Machine-learning estimates, not calculations

Pt (100) with a Mo₂N (101) overlayer; ML-estimated r2SCAN+rVV10; separation work: 5.4 J/m2
Bi₂Te₂S (0001) with a MoP (101̄1) overlayer; ML-estimated r2SCAN+rVV10 (remark: this method failed a lab check: work of separation); separation work: 1.05 J/m2
Fm-3m PbSe(111) on P-3m1 BaMg2P2(0001); ML-estimated r2SCAN+rVV10; separation work: 0.84 J/m2
HfO₂ (001) [Pbca] with a Nb₅Si₃ (100) overlayer; ML-estimated r2SCAN+rVV10 (remark: this method failed a lab check: work of separation); separation work: 2.33 J/m2
HfSe₃ (001) with a Cr₃C₂ (100) overlayer; ML-estimated r2SCAN+rVV10 (remark: this method failed a lab check: work of separation); separation work: 2.45 J/m2
RuP₂ (010) with a Pt₂Si (100) overlayer; ML-estimated r2SCAN+rVV10 (remark: this method failed a lab check: work of separation); separation work: 2.44 J/m2
Na₄OI₂ (001) with a LiO (101̄2) overlayer; ML-estimated r2SCAN+rVV10; separation work: 0.76 J/m2
C2/m TaSb2(001) on F-43m NiMnSb(111); ML-estimated r2SCAN+rVV10; separation work: 2.83 J/m2
C2/m Pt3Si(10-1) on Cmcm YGe3(010); ML-estimated r2SCAN+rVV10; separation work: 3.43 J/m2
ScRh₃ (100) with a Pd₃S (001) overlayer; ML-estimated r2SCAN+rVV10; separation work: 3.37 J/m2
Pnma YAlO3(100) on Pnnm In4Se3(010); ML-estimated r2SCAN+rVV10; separation work: 0.49 J/m2
P-6m2 MoC(10-11) on P63mc CdSe(0001)B; ML-estimated r2SCAN+rVV10 (remark: this method failed a lab check: work of separation); separation work: 1.99 J/m2